- amorphous P84Ba16 oxynitride with 25% N: ML-r2SCAN (remark: a learned potential made the glass) εs 6.87